Approximate values from a learned model for real and hypothetical materials (not simulated directly):

[ML-HSE06 + spin-orbit coupling] Si0.65625Ge0.34375/Si0.625Ge0.375 on Ge(110): predicted first layer's gap = 0.9 eV
[ML-HSE06 + spin-orbit coupling] In0.5Al0.5As/CdS0.4375Se0.5625 on AlSb(110): predicted first layer's gap = 0.6 eV
[ML-HSE06 + spin-orbit coupling] In0.375Al0.625As0.375P0.625/Al0.8125Ga0.1875As on AlAs0.875Sb0.125(001): predicted first layer's gap = 2.0 eV
[ML-HSE06 + spin-orbit coupling] interface of AlAsSb (81.25% Sb) with InGaSb (12.5% In) (substrate: GaSb(001)): predicted first layer's gap = 1.4 eV
[ML-HSE06 + spin-orbit coupling] interface of InGaP (50% In) with In₀.₅₆₂₅Al₀.₄₃₇₅As₀.₂₅P₀.₇₅ (substrate: Al₀.₈₇₅Ga₀.₁₂₅As(110)): predicted first layer's gap = 1.9 eV
[ML-HSE06 + spin-orbit coupling] In0.125Ga0.875As/In0.625Ga0.375As on GaAs(110): predicted first layer's gap = 1.1 eV
[ML-HSE06 + spin-orbit coupling] interface of In₀.₃₁₂₅Al₀.₆₂₅Ga₀.₀₆₂₅As with Al₀.₈₇₅Ga₀.₁₂₅As₀.₂₅Sb₀.₇₅ (substrate: InP(001)): predicted first layer's gap = 1.6 eV
[ML-HSE06 + spin-orbit coupling] interface of GaSb with In₀.₃₇₅Al₀.₄₃₇₅Ga₀.₁₈₇₅Sb (substrate: GaSb(110)): predicted first layer's gap = 0.6 eV
[ML-HSE06 + spin-orbit coupling] MgS0.75Te0.25/AlAs0.1875Sb0.8125 on AlSb(001): predicted first layer's gap = 2.5 eV
[ML-HSE06 + spin-orbit coupling] interface of InAlP (68.75% In) with AlAsSb (18.75% Sb) (substrate: Ge(110)): predicted first layer's gap = 1.9 eV
[ML-HSE06 + spin-orbit coupling] interface of ZnS₀.₁₈₇₅Se₀.₃₁₂₅Te₀.₅ with ZnTe (substrate: GaSb(110)): predicted first layer's gap = 1.2 eV
[ML-HSE06 + spin-orbit coupling] interface of InAs₀.₁₈₇₅P₀.₃₁₂₅Sb₀.₅ with HgMgS (68.75% Hg) (substrate: AlSb(001)): predicted first layer's gap = 0.27 eV
[ML-HSE06 + spin-orbit coupling] interface of GaAs with Al₀.₄₃₇₅Ga₀.₅₆₂₅As₀.₄₃₇₅P₀.₅₆₂₅ (substrate: Ge(001)): predicted first layer's gap = 1.2 eV
[ML-HSE06 + spin-orbit coupling] interface of SiGe (56.25% Ge) with InAlP (25% In) (substrate: GaAs(001)): predicted first layer's gap = 0.9 eV
[ML-HSE06 + spin-orbit coupling] interface of CdSe with Zn₀.₁₈₇₅Cd₀.₈₁₂₅Se₀.₃₇₅Te₀.₆₂₅ (substrate: MgSe₀.₁₈₇₅Te₀.₈₁₂₅(110)): predicted first layer's gap = 1.0 eV
[ML-HSE06 + spin-orbit coupling] AlAs0.375P0.625/In0.1875Al0.75Ga0.0625As0.8125Sb0.1875 on In0.6875Ga0.3125P(001): predicted first layer's gap = 1.7 eV
[ML-HSE06 + spin-orbit coupling] interface of Cd₀.₆₂₅Mg₀.₃₇₅S₀.₈₁₂₅Te₀.₁₈₇₅ with GaAsP (50% P) (substrate: InP(110)): predicted first layer's gap = 2.1 eV
[ML-HSE06 + spin-orbit coupling] interface of CdTe with ZnTe (substrate: Zn₀.₄₃₇₅Cd₀.₅₆₂₅Te(110)): predicted first layer's gap = 1.2 eV
[ML-HSE06 + spin-orbit coupling] interface of In₀.₅Al₀.₅As₀.₅₆₂₅P₀.₄₃₇₅ with GaAsP (37.5% P) (substrate: In₀.₅₆₂₅Ga₀.₄₃₇₅As(001)): predicted first layer's gap = 1.7 eV
[ML-HSE06 + spin-orbit coupling] In0.5Ga0.5As/In0.125Ga0.875As on In0.47Al0.53As(001): predicted first layer's gap = 0.7 eV
[ML-HSE06 + spin-orbit coupling] Al0.4375Ga0.5625As/Al0.375Ga0.625P on GaP(001): predicted first layer's gap = 1.5 eV
[ML-HSE06 + spin-orbit coupling] interface of AlGaAs (93.75% Al) with InAlP (50% In) (substrate: GaAs(001)): predicted first layer's gap = 2.0 eV
[ML-HSE06 + spin-orbit coupling] interface of Si with ZnMgSe (25% Zn) (substrate: InP(001)): predicted first layer's gap = 0.47 eV
[ML-HSE06 + spin-orbit coupling] Zn0.4375Cd0.5625S/GaAs0.375Sb0.625 on GaAs(001): predicted first layer's gap = 2.5 eV